Calculated results with some random noise added

| formula | symmetry | system | theory | binding energy (positive if they attract) (between neutral defects) [eV] |
|---|---|---|---|---|
| monoclinic HfO2 | P21/c | Nb on Hf's site next to Sc on Hf's site | approximate HSE06 | 3.39 |